Estimates for ideal, clean interfaces

With ML-r²SCAN+rVV10, we obtain for hexagonal AlB₂ (101̄2) on hexagonal MnBi (101̄0) a work of separation W_sep of 1.68 J/m^2.

With ML-r²SCAN+rVV10, we obtain for CsCl-type LiTl (111) on InSe (0001) [P6̄m2] (remark: this method failed a lab check: work of separation) a work of separation W_sep of 0.58 J/m^2.

Calculations on cubic AcH₂ (110) on orthorhombic Sr₂SnS₄ (010) with ML-r²SCAN+rVV10 (remark: this method failed a lab check: work of separation) yield a work of separation W_sep of 1.75 J/m^2.

With ML-r²SCAN+rVV10, we obtain for Pm-3m VIr3(110) on R-3m RbDyS2(10-11) (remark: this method failed a lab check: work of separation) a work of separation W_sep of 1.53 J/m^2.

Calculations on Ca (111) in contact with HfC (001) with ML-r²SCAN+rVV10 (remark: this method has passed no lab check, and failed one on pairs that react) yield a work of separation W_sep of 1.7 J/m^2.

Calculations on Pnma MoGe2(001) on P21212 Pd7Se4(110) with ML-r²SCAN+rVV10 yield a work of separation W_sep of 2.8 J/m^2.

Calculations on L12 VIr₃ (100) on hexagonal Sc₅Si₃ (101̄0) with ML-r²SCAN+rVV10 yield a work of separation W_sep of 5.13 J/m^2.

Calculations on tetragonal MnIr (101) on cubic RhSi (100) with ML-r²SCAN+rVV10 yield a work of separation W_sep of 3.6 J/m^2.

Calculations on monoclinic Pd₇Se₂ (001) on cubic ScPt (111) with ML-r²SCAN+rVV10 yield a work of separation W_sep of 3.66 J/m^2.

With ML-r²SCAN+rVV10, we obtain for tetragonal MgH₂ (100) on tetragonal Ca₄As₂O (001) a work of separation W_sep of 0.82 J/m^2.

Calculations on L12 NbRh₃ (100) on cubic YH₂ (110) with ML-r²SCAN+rVV10 yield a work of separation W_sep of 2.72 J/m^2.

Calculations on cubic Nb₃Pt (110) on antifluorite K₂Te (111) with ML-r²SCAN+rVV10 (remark: this method failed a lab check: work of separation) yield a work of separation W_sep of 0.97 J/m^2.

With ML-r²SCAN+rVV10, we obtain for β-Ta₂N (101̄0) on pyrochlore Gd₂Ti₂O₇ (100) (remark: this method failed a lab check: work of separation) a work of separation W_sep of 2.34 J/m^2.

With ML-r²SCAN+rVV10, we obtain for tetragonal YSi₂ (001) on monoclinic TiO (201) a work of separation W_sep of 2.42 J/m^2.

Calculations on Zr (0001) in contact with CaMoO₄ (001) with ML-r²SCAN+rVV10 (remark: this method failed a lab check: a work of adhesion's change between two substrates) yield a work of separation W_sep of 2.79 J/m^2.

With ML-r²SCAN+rVV10, we obtain for P21/c MoO2(10-1) on R-3m RbSmS2(10-14) (remark: this method failed a lab check: work of separation) a work of separation W_sep of 0.61 J/m^2.

Calculations on hexagonal Mo₂GaC (0001) on orthorhombic Ru₅Si₃ (010) with ML-r²SCAN+rVV10 yield a work of separation W_sep of 5.27 J/m^2.

Calculations on hexagonal Hf (0001) on hexagonal TaSi₂ (101̄0) with ML-r²SCAN+rVV10 yield a work of separation W_sep of 4.15 J/m^2.

Calculations on tetragonal TiAl (001) on hexagonal Hf (101̄0) with ML-r²SCAN+rVV10 yield a work of separation W_sep of 3.95 J/m^2.

With ML-r²SCAN+rVV10, we obtain for fcc Ag (100) on tetragonal Ni₂B (110) a work of separation W_sep of 2.76 J/m^2.

With ML-r²SCAN+rVV10, we obtain for tetragonal TaO₂ (100) on cubic YPt₃ (111) a work of separation W_sep of 2.27 J/m^2.

With ML-r²SCAN+rVV10, we obtain for I-42d CaGeN2(100) on Pbca ZnAs(001) a work of separation W_sep of 1.62 J/m^2.

With ML-r²SCAN+rVV10, we obtain for B2 TbMg (100) on rhombohedral KLaO₂ (0001) (remark: this method failed a lab check: work of separation) a work of separation W_sep of 0.28 J/m^2.

With ML-r²SCAN+rVV10, we obtain for tetragonal SnO₂ (100) on CaFe2O4-type SrIn₂O₄ (001) a work of separation W_sep of 1.83 J/m^2.

With ML-r²SCAN+rVV10, we obtain for rutile RuO₂ (100) on hexagonal ZrB₂ (101̄1) a work of separation W_sep of 4.02 J/m^2.

With ML-r²SCAN+rVV10, we obtain for Pd (001) in contact with CaSnO₃ (001) (remark: this method failed a lab check: a work of adhesion's change between two substrates) a work of separation W_sep of 1.59 J/m^2.

Calculations on hexagonal CuS (0001) on hexagonal perovskite Ba₅Nb₄O₁₅ (0001) with ML-r²SCAN+rVV10 (remark: this method failed a lab check: work of separation) yield a work of separation W_sep of 0.58 J/m^2.

Calculations on orthorhombic MoP₂ (111) on cubic Si (111) with ML-r²SCAN+rVV10 (remark: this method failed a lab check: work of separation) yield a work of separation W_sep of 2.28 J/m^2.

Calculations on P-3m1 HfSe2(0001) on R-3m Ge4As2Te7(0001) with ML-r²SCAN+rVV10 yield a work of separation W_sep of 0.27 J/m^2.

Calculations on fcc Au (110) on hexagonal CaIn₂P₂ (101̄0) with ML-r²SCAN+rVV10 (remark: this method failed a lab check: work of separation) yield a work of separation W_sep of 1.26 J/m^2.

With ML-r²SCAN+rVV10, we obtain for I-4 Cu2ZnGeTe4(001) on Pm-3m SrTiO3(100) a work of separation W_sep of 0.92 J/m^2.

With ML-r²SCAN+rVV10, we obtain for rhombohedral PdCoO₂ (0001) on orthorhombic ZrSi (001) a work of separation W_sep of 4.88 J/m^2.